# ML estimates

ML-r²SCAN gives amorphous Si0.62Ba0.38O1.04N0.39 (remark: a learned potential made the glass) a formation energy of -2.54 eV/atom.
ML-r2SCAN+D3 predicts that amorphous S22Sb7Te71 (remark: a learned potential made the glass) has a formation energy of 0.07 eV/atom.
ML-r²SCAN predicts that amorphous Y55Si24Ta21 oxide (remark: a learned potential made the glass) has a formation energy of -3.41 eV/atom.
ML-r²SCAN predicts that amorphous (SiO2)0.57(MgO)0.34(TiO2)0.09 (remark: a learned potential made the glass) has a formation energy of -2.94 eV/atom.
ML-r²SCAN gives amorphous (MgO)0.518(SiO2)0.467(Y2O3)0.015 (remark: a learned potential made the glass) a formation energy of -2.97 eV/atom.
ML-r²SCAN gives amorphous Si0.43Al0.42Sr0.15O0.82N0.55 (remark: a learned potential made the glass) a formation energy of -2.29 eV/atom.
ML-r2SCAN+D3 predicts that amorphous As8Sb16Te50S26 (at.%) (remark: a learned potential made the glass) has a formation energy of 0.00 eV/atom.
ML-r2SCAN+D3 predicts that amorphous As9Se63S28 (at.%) (remark: a learned potential made the glass) has a formation energy of 0.06 eV/atom.
ML-r²SCAN predicts that amorphous La0.44Si0.43Ta0.13O1.39N0.3 (remark: a learned potential made the glass) has a formation energy of -2.96 eV/atom.
ML-r²SCAN gives amorphous (Al2O3)0.474(SiO2)0.496(Ta2O5)0.03 (remark: a learned potential made the glass) a formation energy of -3.03 eV/atom.
ML-r2SCAN+D3 gives amorphous Ta14Ge13Se28S45 (at.%) (remark: a learned potential made the glass) a formation energy of -0.39 eV/atom.
ML-r2SCAN+D3 gives amorphous Ge29Si3Se68 (at.%) (remark: a learned potential made the glass) a formation energy of -0.19 eV/atom.
ML-r²SCAN predicts that amorphous 64.9SiO2–25.7Al2O3–9.5Y2O3 (mol%) (remark: a learned potential made the glass) has a formation energy of -3.11 eV/atom.
ML-r2SCAN+D3 predicts that amorphous Sb8Ge9Te71Se12 (remark: a learned potential made the glass) has a formation energy of 0.05 eV/atom.
ML-r²SCAN gives amorphous Ga0.43Y0.43Al0.14O1.15N0.24 (remark: a learned potential made the glass) a formation energy of -2.67 eV/atom.
ML-r2SCAN+D3 gives amorphous Al16Sb13Se71 (at.%) (remark: a learned potential made the glass) a formation energy of -0.33 eV/atom.